Approximate values from a learned model for known or invented materials (not first-principles results)

At the ML-r2SCAN level, ZnCu6Pt (P4/mmm, tetragonal) shows a plasma frequency of 6.51 eV. According to ML-HSE06, IrCrSm2O6 (C2/m, monoclinic) (remark: 4f levels left out) has a predicted band gap of 2.17 eV. At the ML-r2SCAN level, SnNb6Se (Pmma, orthorhombic) shows a shear modulus of 62 GPa. At the ML model of a learned potential level, amorphous Si17.6Sr9.2La8Al7.1O40.1N18 shows a density of 4.02 g/cm³. According to ML-r²SCAN and r²SCAN+rVV10, Ag2InAlAs4Se12 (C2/m, monoclinic) has a static dielectric constant of 15.3. At the ML-r²SCAN+rVV10 level, amorphous Zr16.5Ti10.2Mg7.1Na3.8O62.4 (remark: a learned potential made the glass) shows a density of 4.47 g/cm³. At the ML-r²SCAN with HSE06 band edges level, the C_H defect in C16H13Br2NO (P2_1/m, monoclinic) (under the most favorable growth conditions for the defect) (remark: further charges may be stable) shows a formation energy with Fermi level in mid gap of 1.68 eV. At the ML-r²SCAN+rVV10 level, the neutral v_Te defect in BiSr2LiTe (P6_3/mmc, hexagonal) (in the tellurium-rich limit) shows a formation energy of 4.68 eV.